# Output of a DFT surrogate for possibly hypothetical materials (not simulated directly)

crystal, space group, system, theory, remark, result
Sc3ZnIn2S10, "R-3m, No. 166", -, ML-DFT-HSE06, -, predicted VBM–CBM gap 0.0 eV
amorphous (ZnO)0.726(Al2O3)0.117(WO3)0.156, -, -, ML-DFT-r2SCAN, a learned potential made the glass, total dielectric constant (electronic + ionic) 12
1L-MoSe2 supported on VS2, -, -, ML-r2SCAN+rVV10, -, unrelaxed work of adhesion 0.4 J m-2
HfMoSi4(112) surface, "P4/mmm, No. 123", -, "ML-BEEF-vdW, on RPBE's structures", -, energy of adsorption Ead of chlorine at the BEEF-vdW level -1.7 eV
TbAc2O4Br, "P4/mmm, No. 123", -, ML-DFT-HSE06, -, high-frequency dielectric constant 3.8
Ag2HgGeTeSe3, "Cm, No. 8", point defect Ag_{i}, "an ML model of the study of a defect (r2SCAN+rVV10, against HSE06's band edges)", further charges may be stable, "defect formation energy E_f (EF at midgap, most favorable chemical potentials) 0.4 eV"
Mo(110)/orthorhombic perovskite-type SrSnO3(001) stack, -, -, ML-r2SCAN+rVV10, this method failed a lab check, W_sep 3.1 J m-2
"Ba0.5Sr0.5Zr0.25Sn0.75O3/Sr0.5Ca0.5HfO3 heterojunction, coherently strained to (001)-oriented PbSn0.5Ti0.5O3", -, -, an ML model of a dielectric-dependent hybrid + spin-orbit coupling, this method failed a lab check, conduction band offset ΔEc (positive if lower in the first layer) 1.4 eV
Co3O(101) surface, "P42/n, No. 86", -, ML-r2SCAN+rVV10, -, E_vac − EF 4.5 eV
CuBO2, I-42d, interstitial H, ML-r2SCAN with HSE06 band edges, further charges may be stable, charge-state transition level (-/0) referenced to the VBM 2.2 eV
Tl4In2S5(100) surface, "P21/c, No. 14", -, ML-r2SCAN+rVV10, -, IP 4.8 eV
amorphous (Al2O3)0.7(Ta2O5)0.3, -, -, ML-DFT-r2SCAN, a learned potential made the glass, total dielectric constant (electronic + ionic) 11
BaCa3Ti4O12, "I4mm, No. 107", "barium–calcium anti-site defect pair, charge: 0", ML-DFT-r2SCAN, -, formation energy of a close antisite pair -0.1 eV
bilayer SrHCl, -, -, ML-r2SCAN+rVV10, this method failed a lab check, work of separation W_sep 0.37 J m-2
NaSr2Ta3O9, P-3m1, -, ML-r2SCAN+rVV10, -, predicted VBM–CBM gap 0.0 eV
Ag(100) deposited on Bi2Se3(0001), -, -, ML-r2SCAN+rVV10, this method failed a lab check, W_sep 0.8 J m-2